# Learned estimates of DFT results for materials that may not exist (not first-principles results)

## Y0.5Bi0.5ScO3/Ba0.5Sr0.5TiO3 on NdScO3(001)
an ML model of a dielectric-dependent hybrid + SOC results
remark: this method failed a lab check
conduction band offset of Ba0.5Sr0.5TiO3 with respect to Y0.5Bi0.5ScO3: -1.52 eV

## β-Ga1.75In0.25O3/β-Ga0.75Al1.25O3 interface, pseudomorphic on β-Ga2O3(001)
an ML model of a dielectric-dependent hybrid + SOC results
remark: this method failed a lab check
conduction band offset of β-Al1.25Ga0.75O3 with respect to β-In0.25Ga1.75O3: 1.25 eV

## AgSb0.25Nb0.75O3/CaHfO3 interface, pseudomorphic on Ba0.5Ca0.5SnO3(001)
an ML model of a dielectric-dependent hybrid + SOC results
remark: this method failed a lab check
conduction band offset of CaHfO3 with respect to AgNb0.75Sb0.25O3: 3.23 eV

## YScO3/PbTiO3 interface, pseudomorphic on NaNbO3(001)
an ML model of a dielectric-dependent hybrid + SOC results
remark: this method failed a lab check
conduction band offset of PbTiO3 with respect to YScO3: -3.31 eV